formula & method & remark & result \\
\hline
amorphous 79.6Lu$_2$O$_3$·14.8HfO$_2$·5.6La$_2$O$_3$ & ML-r2SCAN with HSE06's shift & a learned potential made the glass; this method failed a lab check & predicted Tauc bandgap E$_{g}$ 5.12 eV \\
glassy La$_{0.51}$Zr$_{0.41}$Si$_{0.08}$O$_{1.745}$ & ML-r²SCAN & a learned potential made the glass & static relative permittivity 23.2 \\